Machine-learning estimates, not calculations

When Pt3Sn(111) on a hafnium nitride (110) substrate is calculated with estimated r2SCAN+rVV10 (remark: this method has passed no lab check, and failed one on pairs that react), the work of separation is 3.9 J/m².
We ran estimated r2SCAN+rVV10 on ThRh3(100) [Pm-3m] on dizirconium silicide (211) [I4/mcm] and found that its work of separation is 5 J/m².
When Cmcm Pd3Te2(010) on P-3m1 BaMg2As2(0001) is calculated with estimated r2SCAN+rVV10 (remark: this method failed a lab check: work of separation), the work of separation is 1.4 J/m².
When YZn(100) [Pm-3m] on Sb2Te2Se(0001) [R-3m] is calculated with estimated r2SCAN+rVV10 (remark: this method failed a lab check: work of separation), the work of separation is 2.4 J/m².
When thallium(0001) on a N-terminated Ti3AlN(001) substrate is calculated with estimated r2SCAN+rVV10 (remark: this method has passed no lab check, and failed one on pairs that react), the work of separation is 1.2 J/m².
When silver bromide (100) [Fm-3m] on copper aluminum ditelluride (001) [I-42d] is calculated with estimated r2SCAN+rVV10, the work of separation is 0.4 J/m².
When hafnium oxide (011) [Pbca] on yttrium tantalate (001) [P2/c] is calculated with estimated r2SCAN+rVV10, the work of separation is 1.9 J/m².
When magnesium antimonide (01-11) [P-3m1] on barium germanate (001) [P212121] is calculated with estimated r2SCAN+rVV10, the work of separation is 0.4 J/m².
We ran estimated r2SCAN+rVV10 on Ti5Se4(100) [I4/m] on gallium(III) sulfide (010) [Cc] (remark: this method failed a lab check: work of separation) and found that its work of separation is 1 J/m².
When NdGa2(0001) [P6/mmm] on yttrium monosilicide (010) [Cmcm] is calculated with estimated r2SCAN+rVV10, the work of separation is 2 J/m².
We ran estimated r2SCAN+rVV10 on iridium oxide (100) [P42/mnm] on lanthanum aluminate (110) [Pm-3m] (remark: this method failed a lab check: work of separation) and found that its work of separation is 3.2 J/m².
When Fm-3m Pd(111) on Pm-3n Mo3Si(110) is calculated with estimated r2SCAN+rVV10, the work of separation is 4.6 J/m².
We ran estimated r2SCAN+rVV10 on potassium(100) [Im-3m] on niobium(110) [Im-3m] and found that its work of separation is 0.8 J/m².
We ran estimated r2SCAN+rVV10 on ScPt3(100) [Pm-3m] on HfPdSn(100) [F-43m] (remark: this method failed a lab check: work of separation) and found that its work of separation is 3.7 J/m².
When molybdenum disilicide (101) [I4/mmm] on RbHoSe2(10-14) [R-3m] is calculated with estimated r2SCAN+rVV10 (remark: this method failed a lab check: work of separation), the work of separation is 0.9 J/m².
We ran estimated r2SCAN+rVV10 on sodium(100) [Im-3m] on Pm(0001) [P63/mmc] and found that its work of separation is 0.8 J/m².
We ran estimated r2SCAN+rVV10 on ScPt(110) [Pm-3m] on cesium lead chloride (110) [Pm-3m] (remark: this method failed a lab check: work of separation) and found that its work of separation is 1.1 J/m².
We ran estimated r2SCAN+rVV10 on P63/mcm Ti5Si3(10-10) on P-3m1 Zr5Te6(11-20) and found that its work of separation is 2.9 J/m².
We ran estimated r2SCAN+rVV10 on cadmium selenide (0001)A [P63mc] on antimony telluride (0001) [R-3m] and found that its work of separation is 0.3 J/m².
We ran estimated r2SCAN+rVV10 on FeNi3(100) [Pm-3m] on Nb3Te4(10-10) [P63/m] and found that its work of separation is 2.2 J/m².
When carbon(100) [Fd-3m] on KLaO2(10-14) [R-3m] is calculated with estimated r2SCAN+rVV10, the work of separation is 2.2 J/m².
When molybdenum digermanide (100) [Pnma] on Nb3Se4(11-20) [P63/m] is calculated with estimated r2SCAN+rVV10, the work of separation is 1.5 J/m².
When nickel nitride (0001) [P6322] on thulium(0001) [P63/mmc] is calculated with estimated r2SCAN+rVV10, the work of separation is 4.7 J/m².
When nickel(II) sulfide (10-11) [R3m] on NbIr3(110) [Pm-3m] is calculated with estimated r2SCAN+rVV10, the work of separation is 3 J/m².